At the ML-r²SCAN+rVV10 level, Ti<sub>2</sub>AlC(0001) on a SrZn<sub>2</sub>P<sub>2</sub>(0001) substrate shows an interface dipole of 0.86 eV.
According to ML-r²SCAN+rVV10, SnO<sub>2</sub>(100) on a TaBO<sub>4</sub>(110) substrate has an interface dipole of -0.44 eV.
At the ML-r²SCAN+rVV10 level, LiI(100) on a BaZrO<sub>3</sub>(100) substrate shows an interface dipole of 1.67 eV.
At the ML-r²SCAN+rVV10 level, AlNbO<sub>4</sub>(110) on a GdTaO<sub>4</sub>(001) substrate shows an interface dipole of -0.04 eV.
According to ML-r²SCAN+rVV10, ScTaO<sub>4</sub>(11-1) on a PbF<sub>2</sub>(111) substrate has an interface dipole of 0.87 eV.
According to ML-r²SCAN+rVV10, MgSe(100) on a Si(100) substrate, fit 2 has an interface dipole of -1.45 eV.
According to ML-r²SCAN+rVV10, cubic ZnS(110) on a CuAlS<sub>2</sub>(101) substrate has an interface dipole of -0.41 eV.
At the ML-r²SCAN+rVV10 level, Bi<sub>3</sub>Se<sub>4</sub>(0001) on a Fe<sub>2</sub>O<sub>3</sub>(01-12) substrate shows an interface dipole of -0.29 eV.
According to ML-r²SCAN+rVV10, P-3m1 La2O2Se(01-11) on R3m BaTiO3(11-20) has an interface dipole of 0.09 eV.
According to ML-r²SCAN+rVV10, Pnnm FeAs2(010) on P42/ncm AuI(001) has an interface dipole of 0.36 eV.
At the ML-r²SCAN+rVV10 level, AlGa<sub>3</sub>N<sub>4</sub>(010) [wurtzite (11-20)] on a KO(111) substrate, fit 3 shows an interface dipole of 2.24 eV.
At the ML-r²SCAN+rVV10 level, AlInP<sub>2</sub>(100) [zincblende (110)] on a BaTiSi<sub>3</sub>O<sub>9</sub>(0001) substrate shows an interface dipole of 0.21 eV.
At the ML-r²SCAN+rVV10 level, ScAl<sub>3</sub>(110) on a ScPdSb(100) substrate shows an interface dipole of -0.14 eV.
At the ML-r²SCAN+rVV10 level, I4/mcm CuAl2(101) on P4/nmm SrTiN2(001) shows an interface dipole of 3.16 eV.
At the ML-r²SCAN+rVV10 level, AlGa<sub>3</sub>N<sub>4</sub>(010) [wurtzite (11-20)] on a RbErS<sub>2</sub>(10-14) substrate, fit 3 shows an interface dipole of 1.20 eV.
At the ML-r²SCAN+rVV10 level, AgAlS<sub>2</sub>(101) on a NbFeSb(110) substrate shows an interface dipole of 0.93 eV.
At the ML-r²SCAN+rVV10 level, P6/mmm ThNi2(10-11) on P63mc MgTe(10-10) shows an interface dipole of -1.02 eV.
At the ML-r²SCAN+rVV10 level, cubic GeTe(111) on a Bi<sub>4</sub>Ge<sub>3</sub>O<sub>12</sub>(110) substrate shows an interface dipole of 0.22 eV.
According to ML-r²SCAN+rVV10, R-3c InF3(01-12) on Immm CsO(010) has an interface dipole of 2.57 eV.
At the ML-r²SCAN+rVV10 level, AlInN<sub>2</sub>(100) [wurtzite (11-20)] on a FeBO<sub>3</sub>(0001) substrate shows an interface dipole of -1.06 eV.
According to ML-r²SCAN+rVV10, Fm-3m NaI(100) on Fm-3m SrS(100) has an interface dipole of 0.47 eV.
According to ML-r²SCAN+rVV10, BaF<sub>2</sub>(110) on a LiO(11-20) substrate has an interface dipole of -0.66 eV.
According to ML-r²SCAN+rVV10, CuAu(001) on a cubic GaN(100) substrate has an interface dipole of -2.77 eV.
According to ML-r²SCAN+rVV10, SrF<sub>2</sub>(111) on an Ag<sub>2</sub>SiS<sub>3</sub>(001) substrate has an interface dipole of -0.50 eV.